Crystal	Symmetry	Method	Interband ε2 (3 eV)
HfRuGa	P-62c	ML-r2SCAN	21
cubic Pd12 Ti1 Y3	Im-3m	ML-r2SCAN	20
Ga2WPt	P4/mmm	ML-r2SCAN	15
Hf4NiZn	F-43m	ML-r2SCAN	15
orthorhombic Mo1 V6 W1	Amm2	ML-r2SCAN	22
tetragonal Cr1 Mg1 Rh2	P4/mmm	ML-r2SCAN	14
orthorhombic Cd7 Th6	Pbam	ML-r2SCAN	9
MgTi2Pd4Ge	R-3m	ML-r2SCAN	15
rhombohedral Ni2 Pd4 Sb2 Zn5	R-3m	ML-r2SCAN	10
hexagonal Hf3 N4 Sc1	P63/mmc	ML-r2SCAN	2.1
tetragonal Hf1 Ir2 Sr1 Zr1	I-4m2	ML-r2SCAN	11
tetragonal Al6 Y1 Zn2	P4/mmm	ML-r2SCAN	16
rhombohedral Ge1 Pd6 Sb1 Zn2	R-3m	ML-r2SCAN	9
monoclinic Pd1 Pt4 Si1	C2/c	ML-r2SCAN	11
rhombohedral As1 P1 Pt6 Sr2	R-3m	ML-r2SCAN	12
trigonal Mo1 Rh1 Ru1 Sn1 Ta1 Y2	P-3m1	ML-r2SCAN	19
orthorhombic Ag3 Au1 Sb3 Sr6 Zr12	Imm2	ML-r2SCAN	11
TaNb2Te5	P63/mmc	ML-r²SCAN+rVV10	13
LaTiIn	Fm-3m	ML-r2SCAN	11
tetragonal In1 Ir4 Sc3	P4/mmm	ML-r2SCAN	9
Nb6Cr14Fe3Ag2C9	Pbam	ML-r2SCAN	18
Sr3Sn2Si3	Cmcm	ML-r2SCAN	15
tetragonal B6 Ca2 Te13 Y1 Zr1	P4/mmm	ML-r²SCAN+rVV10	9
orthorhombic In6 Rh1 Sr7 Zn49	Cmcm	ML-r2SCAN	13
Mg4AgSn3O12	Im-3m	ML-r2SCAN	1.3
monoclinic Ir3 La1 Si2	C2/m	ML-r2SCAN	15
monoclinic Au4 Ga3 Mg1 Sn2 Sr2	C2/m	ML-r2SCAN	12
rhombohedral Au4 Ir3 Rh1 Sr8	R-3m	ML-r2SCAN	8
orthorhombic Nb1 Ti2 V1	Pmma	ML-r2SCAN	19
monoclinic Pd6 Ru1 Ta2	C2/m	ML-r2SCAN	22
tetragonal Ag1 Mg5 Zn4	P4/mmm	ML-r2SCAN	5.0
orthorhombic Ca2 Cu2 Ga1	Immm	ML-r2SCAN	4.8